Compound	Functional	Barrier height Φ_Bn [eV]
Cu (111)/SrMoO4 (001) interface	ML-r2SCAN+rVV10 with HSE06 band edges	0.9
Y (0001)/YVO4 (100) interface	ML-r2SCAN+rVV10 with HSE06 band edges	0.3
Al3Sc (111)/Y2O3 (110) interface	ML-r2SCAN+rVV10 with HSE06 band edges	1.7
Bi (0001)/Li-terminated LiAlO2 (101) interface	ML-r2SCAN+rVV10 with HSE06 band edges	3.4
Cr (110)/La2SiO5 (100) interface	ML-r2SCAN+rVV10 with HSE06 band edges	2.0
Al (111)/KTaO3 (110) interface	ML-r2SCAN+rVV10 with HSE06 band edges	-0.6
Cu3Au (111)/NaCl (001) interface	ML-r2SCAN+rVV10 with HSE06 band edges	3.2
Pt (111)/Na2O (111) interface	ML-r2SCAN+rVV10 with HSE06 band edges	2.7
Sb(0001) on KCl(001) (rock salt structure)	ML-r2SCAN+rVV10 with HSE06 band edges	3.6
K (110)/Ti-terminated CaTiO3 (010) interface	ML-r2SCAN+rVV10 with HSE06 band edges	-0.1
Co (0001)/LiF (110) interface	ML-r2SCAN+rVV10 with HSE06 band edges	6.1
V (110)/Li2CO3 (001) interface	ML-r2SCAN+rVV10 with HSE06 band edges	2.6
V (110)/zinc blende-type SiC (110) interface	ML-r2SCAN+rVV10 with HSE06 band edges	0.5
W (110)/Li2O (110) interface	ML-r2SCAN+rVV10 with HSE06 band edges	2.9
NiAl (110)/NaTaO3 (120) interface	ML-r2SCAN+rVV10 with HSE06 band edges	0.0
Co (0001)/CaF2 (110) interface	ML-r2SCAN+rVV10 with HSE06 band edges	4.3